Learned estimates of DFT results for materials that may not exist:

With ML-r2SCAN+rVV10, we obtain for NdCeSe2 [R-3m] a bulk modulus of 73 GPa.
With ML-r²SCAN, we obtain for Sr2CaPu2TcO9 [P4/mmm, #123] a bulk modulus of 146 GPa.